Approximate values: calculated results with some random noise added.

Going by approximate HSE06 hybrid DFT, the energy of the impurity replacing Si in the third atomic layer of Si0.75Ge0.25 with respect to the main interface site for the Si-on-Si0.75Ge0.25(001) heterojunction with Be incorporated on an interfacial Ge or Si lattice site (1.66×10¹⁴ atoms/cm²) (remark: the alloy is an ordered stand-in) should be -0.09 eV.
We consider aluminum replacing germanium or silicon at the interface between the Ge layer and the Si0.25Ge0.75(001) substrate (1.59×10¹⁴ atoms/cm²) (remark: the alloy is an ordered stand-in), for which the approximate r2SCAN meta-GGA E_rel (Ge site, Si0.25Ge0.75 interior, main interface site = 0) is about 0.2 eV.
If approximate r2SCAN meta-GGA is used for C in place of Ge or Si at the interface of Si on Si0.75Ge0.25(001) (1.66×10¹⁴ per cm²) (remark: the alloy is an ordered stand-in), the resulting energy of the impurity replacing Si in the third atomic layer of Si0.75Ge0.25 with respect to the main interface site is about 0.1 eV.
According to approximate r2SCAN meta-GGA, the energy difference, bulk interstitial in In0.5Ga0.5P minus principal interface site for Cu as an interstitial at the interface of In0.5Ga0.5P on GaAs(001) (1.56×10¹⁴ per cm²) equals about -0.04 eV.
At the approximate r2SCAN meta-GGA level, the energy of the interstitial configuration in the interior of silicon, measured from the primary interface site for interfacial O_i in Si0.75Ge0.25/Si(110) (1.19×10¹⁴ atoms/cm²) (remark: the alloy is an ordered stand-in) is about 0.15 eV.
We report the approximate r2SCAN meta-GGA energy of the impurity replacing As in the third atomic layer of GaAs with respect to the main interface site for S substituting for As at the Al0.5Ga0.5As/GaAs(001) heterointerface (1.56×10¹⁴ atoms/cm²) as 0.1 eV.
The approximate HSE06 hybrid DFT value of the E_rel (Ga site, In0.25Ga0.75As interior, main interface site = 0) for Si in place of Ga or In at the interface of In0.25Ga0.75As on GaAs(001) (1.56×10¹⁴ per cm²) is about -0.03 eV.
With approximate r2SCAN meta-GGA, the energy of the impurity replacing Si in the third atomic layer of Si0.25Ge0.75 with respect to the main interface site for C in place of Ge or Si at the interface of Ge on Si0.25Ge0.75(001) (1.59×10¹⁴ per cm²) (remark: the alloy is an ordered stand-in) is 0.00 eV.
Based on approximate r2SCAN meta-GGA, the energy of the impurity replacing Ga in the third atomic layer of GaAs with respect to the main interface site for Si replacing Ga or In at the interface of In0.25Ga0.75As grown on GaAs(001) (1.56×10¹⁴ atoms/cm²) is estimated at about 0.01 eV.
According to approximate r2SCAN meta-GGA, the energy difference, bulk interstitial in GaAs minus principal interface site for Cu as an interstitial at the interface of In0.25Ga0.75As on GaAs(001) (1.56×10¹⁴ per cm²) equals 0.12 eV.
In the approximate HSE06 hybrid DFT description of In in place of Al or Ga at the interface of Al0.25Ga0.75N on GaN(0001) (2.85×10¹⁴ per cm²), the E_rel (Ga site, GaN interior, main interface site = 0) is 0.08 eV.
The E_rel (As site, GaAs interior, main interface site = 0) that approximate r2SCAN meta-GGA assigns to O substituting for As at the Al0.5Ga0.5As/GaAs(001) heterointerface (1.56×10¹⁴ atoms/cm²) is 1.15 eV.
For beryllium substituted for germanium or silicon at the interface of Si0.5Ge0.5 grown on Si(111) (1.95×10¹⁴ atoms/cm²) (remark: the alloy is an ordered stand-in), we find the approximate r2SCAN meta-GGA E_rel (Si site, Si0.5Ge0.5 atomic layer 2, main interface site = 0) to be -0.01 eV.
Based on approximate r2SCAN meta-GGA, the ΔE (substituting for Si in Si atomic layer 2, relative to the main interface site) for the Si-on-Si0.75Ge0.25(001) heterojunction with N incorporated on an interfacial Ge or Si lattice site (1.66×10¹⁴ atoms/cm²) (remark: another sort of site lies lower; the alloy is an ordered stand-in; a nearly equal site gives another shift) is estimated at 0.1 eV.
